gallium arsenide/In₀.₀₆₂₅Al₀.₃₇₅Ga₀.₅₆₂₅As heterojunction on AlP(001); ML-HSE06 with spin–orbit coupling (remark: this method failed a lab check); conduction band offset (second layer relative to the first layer): -0.04 eV
In₀.₁₈₇₅Al₀.₁₂₅Ga₀.₆₈₇₅As/In₀.₃₇₅Al₀.₆₂₅P heterojunction on GaAs(001); ML-HSE06 with spin–orbit coupling (remark: this method failed a lab check); conduction band offset (second layer relative to the first layer): 0.10 eV
In₀.₃₇₅Ga₀.₆₂₅As/GaAs₀.₈₁₂₅P₀.₁₈₇₅ heterojunction on AlAs₀.₃₁₂₅Sb₀.₆₈₇₅(001); ML-HSE06 with spin–orbit coupling (remark: this method failed a lab check); conduction band offset (second layer relative to the first layer): 0.26 eV
Si0.34375Ge0.65625/Zn0.9375Cd0.0625Se on GaAs0.9375P0.0625(001); ML-HSE06 with spin–orbit coupling (remark: this method failed a lab check); conduction band offset (second layer relative to the first layer): 0.04 eV
In₀.₈₁₂₅Al₀.₁₈₇₅As/In₀.₄₃₇₅Al₀.₁₂₅Ga₀.₄₃₇₅As heterojunction on In₀.₃₇₅Al₀.₆₂₅As(001); ML-HSE06 with spin–orbit coupling (remark: this method failed a lab check); conduction band offset (second layer relative to the first layer): 0.09 eV
AlAs/GaAs0.8125Sb0.1875 on In0.5625Ga0.4375P(110); ML-HSE06 with spin–orbit coupling (remark: this method failed a lab check); conduction band offset (second layer relative to the first layer): -0.13 eV
In₀.₁₈₇₅Ga₀.₈₁₂₅As₀.₂₅P₀.₅₆₂₅Sb₀.₁₈₇₅/Al₀.₁₈₇₅Ga₀.₈₁₂₅As₀.₁₂₅P₀.₈₇₅ heterojunction on InP(001); ML-HSE06 with spin–orbit coupling (remark: this method failed a lab check); conduction band offset (second layer relative to the first layer): -0.03 eV
Al₀.₃₁₂₅Ga₀.₆₈₇₅As/AlAs₀.₅Sb₀.₅ heterojunction on In₀.₅₆₂₅Al₀.₄₃₇₅As(001); ML-HSE06 with spin–orbit coupling (remark: this method failed a lab check); conduction band offset (second layer relative to the first layer): 0.42 eV
Si₀.₁₂₅Ge₀.₈₇₅/Al₀.₂₅Ga₀.₇₅P heterojunction on Si₀.₂₅Ge₀.₇₅(001); ML-HSE06 with spin–orbit coupling (remark: this method failed a lab check); conduction band offset (second layer relative to the first layer): -0.17 eV
In₀.₂₅Ga₀.₇₅As₀.₆₂₅Sb₀.₃₇₅/GaAs₀.₆₈₇₅P₀.₃₁₂₅ heterojunction on GaAs(001); ML-HSE06 with spin–orbit coupling (remark: this method failed a lab check); conduction band offset (second layer relative to the first layer): 0.23 eV
In0.5625Ga0.4375As/Al0.5Ga0.5As0.75P0.25 on Si0.90625Ge0.09375(001); ML-HSE06 with spin–orbit coupling (remark: this method failed a lab check); conduction band offset (second layer relative to the first layer): 0.48 eV
gallium antimonide/Cd₀.₁₈₇₅Mg₀.₈₁₂₅S₀.₂₅Se₀.₇₅ heterojunction on InAs(001); ML-HSE06 with spin–orbit coupling (remark: this method failed a lab check); conduction band offset (second layer relative to the first layer): 0.05 eV
Al₀.₇₅Ga₀.₂₅N/In₀.₁₂₅Al₀.₆₂₅Ga₀.₂₅N heterojunction on AlN(0001); ML-HSE06 with spin–orbit coupling (remark: this method failed a lab check); conduction band offset (second layer relative to the first layer): -0.73 eV
aluminum phosphide/Al₀.₅Ga₀.₅As heterojunction on In₀.₂₃₂Ga₀.₇₆₈As(001); ML-HSE06 with spin–orbit coupling (remark: this method failed a lab check); conduction band offset (second layer relative to the first layer): 0.65 eV
GaP₀.₆₈₇₅Sb₀.₃₁₂₅/In₀.₃₁₂₅Ga₀.₆₈₇₅P₀.₉₃₇₅Sb₀.₀₆₂₅ heterojunction on Ge(110); ML-HSE06 with spin–orbit coupling (remark: this method failed a lab check); conduction band offset (second layer relative to the first layer): -0.11 eV
In₀.₄₃₇₅Ga₀.₅₆₂₅As/In₀.₆₂₅Ga₀.₃₇₅As₀.₁₈₇₅P₀.₈₁₂₅ heterojunction on Si₀.₆₅₆₂₅Ge₀.₃₄₃₇₅(001); ML-HSE06 with spin–orbit coupling (remark: this method failed a lab check); conduction band offset (second layer relative to the first layer): 0.26 eV
In₀.₅Ga₀.₅As/Cd₀.₃₇₅Mg₀.₆₂₅S₀.₃₁₂₅Se₀.₆₈₇₅ heterojunction on InP(001); ML-HSE06 with spin–orbit coupling (remark: this method failed a lab check); conduction band offset (second layer relative to the first layer): 0.58 eV
Hg₀.₃₁₂₅Cd₀.₆₈₇₅S/In₀.₃₁₂₅Al₀.₆₈₇₅As₀.₈₁₂₅Sb₀.₁₈₇₅ heterojunction on InP(110); ML-HSE06 with spin–orbit coupling (remark: this method failed a lab check); conduction band offset (second layer relative to the first layer): 1.09 eV
In₀.₄₃₇₅Al₀.₅₆₂₅As₀.₂₅Sb₀.₇₅/gallium antimonide heterojunction on In₀.₇₇Ga₀.₂₃As(001); ML-HSE06 with spin–orbit coupling (remark: this method failed a lab check); conduction band offset (second layer relative to the first layer): -0.10 eV
GaAs₀.₅₆₂₅Sb₀.₄₃₇₅/In₀.₂₅Al₀.₇₅As₀.₂₅P₀.₇₅ heterojunction on In₀.₃₁₂₅Ga₀.₆₈₇₅As(001); ML-HSE06 with spin–orbit coupling (remark: this method failed a lab check); conduction band offset (second layer relative to the first layer): -0.04 eV
gallium arsenide/Si₀.₁₈₇₅Ge₀.₈₁₂₅ heterojunction on Si₀.₆₈₇₅Ge₀.₃₁₂₅(001); ML-HSE06 with spin–orbit coupling (remark: this method failed a lab check); conduction band offset (second layer relative to the first layer): -0.03 eV
In₀.₃₁₂₅Ga₀.₆₈₇₅P/zinc selenide heterojunction on GaAs(001); ML-HSE06 with spin–orbit coupling (remark: this method failed a lab check); conduction band offset (second layer relative to the first layer): -0.13 eV
Al₀.₅₆₂₅Ga₀.₄₃₇₅As₀.₄₃₇₅P₀.₅₆₂₅/aluminum arsenide heterojunction on GaAs(001); ML-HSE06 with spin–orbit coupling (remark: this method failed a lab check); conduction band offset (second layer relative to the first layer): 0.04 eV
gallium arsenide/Cd₀.₄₃₇₅Mg₀.₅₆₂₅S heterojunction on InP(001); ML-HSE06 with spin–orbit coupling (remark: this method failed a lab check); conduction band offset (second layer relative to the first layer): 0.34 eV
In₀.₃₁₂₅Al₀.₆₈₇₅As₀.₅₆₂₅P₀.₄₃₇₅/AlAs₀.₆₈₇₅P₀.₃₁₂₅ heterojunction on GaAs₀.₁₈₇₅P₀.₈₁₂₅(001); ML-HSE06 with spin–orbit coupling (remark: this method failed a lab check); conduction band offset (second layer relative to the first layer): -0.06 eV
silicon/Si₀.₃₄₃₇₅Ge₀.₆₅₆₂₅ heterojunction on Si₀.₅₆₂₅Ge₀.₄₃₇₅(001); ML-HSE06 with spin–orbit coupling (remark: this method failed a lab check); conduction band offset (second layer relative to the first layer): 0.52 eV
GaAs₀.₁₂₅Sb₀.₈₇₅/In₀.₆₈₇₅Ga₀.₃₁₂₅P₀.₅Sb₀.₅ heterojunction on GaSb(001); ML-HSE06 with spin–orbit coupling (remark: this method failed a lab check); conduction band offset (second layer relative to the first layer): -0.17 eV
Al₀.₂₅Ga₀.₇₅N/In₀.₁₈₇₅Al₀.₅₆₂₅Ga₀.₂₅N heterojunction on Al₀.₀₆₂₅Ga₀.₉₃₇₅N(0001); ML-HSE06 with spin–orbit coupling (remark: this method failed a lab check); conduction band offset (second layer relative to the first layer): -0.21 eV
In0.5Ga0.5As0.9375P0.0625/Al0.5625Ga0.4375As on GaAs(001); ML-HSE06 with spin–orbit coupling (remark: this method failed a lab check); conduction band offset (second layer relative to the first layer): 0.68 eV
GaAs₀.₃₁₂₅Sb₀.₆₈₇₅/Cd₀.₃₇₅Mg₀.₆₂₅S₀.₀₆₂₅Se₀.₉₃₇₅ heterojunction on InP(110); ML-HSE06 with spin–orbit coupling (remark: this method failed a lab check); conduction band offset (second layer relative to the first layer): -0.09 eV
InAs₀.₆₈₇₅P₀.₃₁₂₅/Zn₀.₅Mg₀.₅Se heterojunction on InP(001); ML-HSE06 with spin–orbit coupling (remark: this method failed a lab check); conduction band offset (second layer relative to the first layer): 0.86 eV
Al0.875Ga0.125As0.0625Sb0.9375/GaAs0.75Sb0.25 on InP(001); ML-HSE06 with spin–orbit coupling (remark: this method failed a lab check); conduction band offset (second layer relative to the first layer): -0.59 eV